ML-r2SCAN+rVV10 gives SbC₄Cs₂N₈·6H₂O (P1̄) a bulk modulus B of 21 GPa. ML-r2SCAN+rVV10 gives Nd₂Br₅ (P2₁/m) a bulk modulus B of 28 GPa. ML-r2SCAN+rVV10 gives Te₂MoO₁₄S₂ (R3̄) a bulk modulus B of 45 GPa. ML-DFT (PBEsol) predicts that HfZr2Pd (Cmcm) has a bulk modulus B of 119 GPa. ML-r2SCAN meta-GGA predicts that HfScMgS₄ (Imma) has a bulk modulus B of 79 GPa. ML-r2SCAN+rVV10 predicts that V₉Mn₂PoO₁₈ (P3̄1m) has a bulk modulus B of 179 GPa. ML-r2SCAN meta-GGA gives PaRb₂CsFr₂ (P6₃/mmc) a bulk modulus B of 8 GPa. ML-r2SCAN meta-GGA gives Li2MgMn3O8 (P4332) a bulk modulus B of 134 GPa. ML-r2SCAN meta-GGA predicts that RuCu₄Cr₃Ca₃O₃F₂₃ (Ima2) has a bulk modulus B of 84 GPa. ML-r2SCAN meta-GGA predicts that Co₂Y₂La (C2/c) has a bulk modulus B of 49 GPa. ML-r2SCAN meta-GGA predicts that La₂Si₂P₅H (P2₁) has a bulk modulus B of 67 GPa. ML-r2SCAN+U gives Mn₂LiP₅O₁₆ (Pc) a bulk modulus B of 51 GPa. ML-r2SCAN meta-GGA gives Al₄Mn₃ (C2/m) a bulk modulus B of 92 GPa. ML-r2SCAN+rVV10 gives InBaTe (C2) a bulk modulus B of 28 GPa. ML-r2SCAN meta-GGA gives Gd₂Na₄O₅ (P1̄) a bulk modulus B of 80 GPa. ML-r2SCAN meta-GGA predicts that SnCu₄Mn (F4̄3m) has a bulk modulus B of 128 GPa.